Learned estimates of DFT results for possibly hypothetical materials (not simulated directly):

Task: estimate the ML model of a dielectric-dependent hybrid with spin–orbit coupling result for the KTa₀.₂₅Nb₀.₇₅O₃/NaSbO₃ interface, (001) orientation, at the in-plane lattice constant of SrZr₀.₇₅Sn₀.₂₅O₃ (remark: this method failed a lab check).
Answer: electron barrier from the first layer into the second -0.90 eV

Task: estimate the ML model of a dielectric-dependent hybrid with spin–orbit coupling result for NaTaO3/SrHfO3 on PbZr0.75Sn0.25O3(001) (remark: this method failed a lab check).
Answer: electron barrier from the first layer into the second 2.04 eV

Task: estimate the ML model of a dielectric-dependent hybrid with spin–orbit coupling result for β-Al1.5Ga0.5O3/β-AlGaO3 on β-Al0.5Ga1.5O3(001) (remark: this method failed a lab check).
Answer: electron barrier from the first layer into the second -0.39 eV

Q: What does an ML model of a dielectric-dependent hybrid with spin–orbit coupling give for the β-Al₁.₂₅In₀.₅Ga₀.₂₅O₃/β-Al₀.₅Ga₁.₅O₃ interface, (001) orientation, at the in-plane lattice constant of β-AlGaO₃ (remark: this method failed a lab check)?
A: The electron barrier from the first layer into the second is 0.06 eV.

Q: What does an ML model of a dielectric-dependent hybrid with spin–orbit coupling give for the NaSbO₃/K₀.₅Na₀.₅Ta₀.₅Nb₀.₅O₃ interface, (001) orientation, at the in-plane lattice constant of SrTiO₃ (remark: this method failed a lab check)?
A: The electron barrier from the first layer into the second is 0.84 eV.

Task: estimate the ML model of a dielectric-dependent hybrid with spin–orbit coupling result for the La₀.₅Bi₀.₅LuO₃/Sr₀.₅Pb₀.₅TiO₃ interface, (001) orientation, at the in-plane lattice constant of KTaO₃ (remark: this method failed a lab check).
Answer: electron barrier from the first layer into the second -1.36 eV

Task: estimate the ML model of a dielectric-dependent hybrid with spin–orbit coupling result for the SrSnO₃/Y₀.₅Bi₀.₅Al₀.₂₅Sc₀.₇₅O₃ interface, (001) orientation, at the in-plane lattice constant of SrTiO₃ (remark: this method failed a lab check).
Answer: electron barrier from the first layer into the second 1.21 eV

Q: What does an ML model of a dielectric-dependent hybrid with spin–orbit coupling give for the LaAl₀.₅Lu₀.₅O₃/YScO₃ interface, (001) orientation, at the in-plane lattice constant of NaTaO₃ (remark: this method failed a lab check)?
A: The electron barrier from the first layer into the second is 0.08 eV.

Q: What does an ML model of a dielectric-dependent hybrid with spin–orbit coupling give for the β-Al₀.₇₅In₀.₅Ga₀.₇₅O₃/β-AlIn₀.₂₅Ga₀.₇₅O₃ interface, (010) orientation, at the in-plane lattice constant of β-In₀.₂₅Ga₁.₇₅O₃ (remark: this method failed a lab check)?
A: The electron barrier from the first layer into the second is 0.59 eV.

Task: estimate the ML model of a dielectric-dependent hybrid with spin–orbit coupling result for the SrGeO₃/NaSbO₃ interface, (001) orientation, at the in-plane lattice constant of CaTiO₃ (remark: this method failed a lab check).
Answer: electron barrier from the first layer into the second 0.44 eV

Q: What does an ML model of a dielectric-dependent hybrid with spin–orbit coupling give for β-In0.25Ga1.75O3/β-Al0.75In0.5Ga0.75O3 on β-AlIn0.25Ga0.75O3(−201) (remark: this method failed a lab check)?
A: The electron barrier from the first layer into the second is 0.24 eV.

Task: estimate the ML model of a dielectric-dependent hybrid with spin–orbit coupling result for the KTaO₃/LaScO₃ interface, (001) orientation, at the in-plane lattice constant of K₀.₅Ag₀.₅NbO₃ (remark: this method failed a lab check).
Answer: electron barrier from the first layer into the second 2.62 eV

Q: What does an ML model of a dielectric-dependent hybrid with spin–orbit coupling give for the β-Al₀.₂₅In₀.₅Ga₁.₂₅O₃/β-Ga₂O₃ interface, (001) orientation, at the in-plane lattice constant of β-Ga₂O₃ (remark: this method failed a lab check)?
A: The electron barrier from the first layer into the second is 0.20 eV.

Q: What does an ML model of a dielectric-dependent hybrid with spin–orbit coupling give for the NaSbO₃/CaZr₀.₅Ge₀.₅O₃ interface, (001) orientation, at the in-plane lattice constant of GdScO₃ (remark: this method failed a lab check)?
A: The electron barrier from the first layer into the second is 3.61 eV.

Task: estimate the ML model of a dielectric-dependent hybrid with spin–orbit coupling result for CaSnO3/K0.5Ag0.5Ta0.25Nb0.75O3 on K0.5Ag0.5TaO3(001) (remark: this method failed a lab check).
Answer: electron barrier from the first layer into the second -1.07 eV

Task: estimate the ML model of a dielectric-dependent hybrid with spin–orbit coupling result for β-Al1.25Ga0.75O3/β-In0.25Ga1.75O3 on β-Al0.5Ga1.5O3(010) (remark: this method failed a lab check).
Answer: electron barrier from the first layer into the second -1.60 eV

Q: What does an ML model of a dielectric-dependent hybrid with spin–orbit coupling give for PbHfO3/Ba0.5Ca0.5Zr0.25Hf0.75O3 on Ca0.5Pb0.5HfO3(001) (remark: this method failed a lab check)?
A: The electron barrier from the first layer into the second is 1.29 eV.

Q: What does an ML model of a dielectric-dependent hybrid with spin–orbit coupling give for the β-Al₀.₂₅In₀.₂₅Ga₁.₅O₃/β-Al₁.₅In₀.₅O₃ interface, (−201) orientation, at the in-plane lattice constant of β-Al₀.₇₅Ga₁.₂₅O₃ (remark: this method failed a lab check)?
A: The electron barrier from the first layer into the second is 0.87 eV.

Task: estimate the ML model of a dielectric-dependent hybrid with spin–orbit coupling result for the Sr₀.₅Pb₀.₅Ti₀.₇₅Ge₀.₂₅O₃/CaZr₀.₇₅Ti₀.₂₅O₃ interface, (001) orientation, at the in-plane lattice constant of LaScO₃ (remark: this method failed a lab check).
Answer: electron barrier from the first layer into the second 0.92 eV

Q: What does an ML model of a dielectric-dependent hybrid with spin–orbit coupling give for the KNbO₃/KTa₀.₇₅Nb₀.₂₅O₃ interface, (001) orientation, at the in-plane lattice constant of K₀.₅Ag₀.₅Nb₀.₇₅Sb₀.₂₅O₃ (remark: this method failed a lab check)?
A: The electron barrier from the first layer into the second is 0.43 eV.

Task: estimate the ML model of a dielectric-dependent hybrid with spin–orbit coupling result for the PbTiO₃/BiGa₀.₅Y₀.₅O₃ interface, (001) orientation, at the in-plane lattice constant of LaGaO₃ (remark: this method failed a lab check).
Answer: electron barrier from the first layer into the second 1.09 eV

Task: estimate the ML model of a dielectric-dependent hybrid with spin–orbit coupling result for the La₀.₅Bi₀.₅LuO₃/PbZrO₃ interface, (001) orientation, at the in-plane lattice constant of CaHfO₃ (remark: this method failed a lab check).
Answer: electron barrier from the first layer into the second -0.78 eV

Task: estimate the ML model of a dielectric-dependent hybrid with spin–orbit coupling result for β-Al1.5In0.5O3/β-In0.25Ga1.75O3 on β-In0.5Ga1.5O3(010) (remark: this method failed a lab check).
Answer: electron barrier from the first layer into the second -1.02 eV

Task: estimate the ML model of a dielectric-dependent hybrid with spin–orbit coupling result for the SrHf₀.₅Ti₀.₅O₃/PbTiO₃ interface, (001) orientation, at the in-plane lattice constant of SrSn₀.₇₅Ti₀.₂₅O₃ (remark: this method failed a lab check).
Answer: electron barrier from the first layer into the second -1.01 eV